Estimated by a model fitted to DFT

baddeleyite-type hafnium oxide, (As_Hf–Lu_Hf) defect complex; ML-HSE06; pair binding energy (positive = bound) for (As_Hf-Lu_Hf) (q = -4) from As_Hf (q = -3) + Lu_Hf (q = -1) -0.47 eV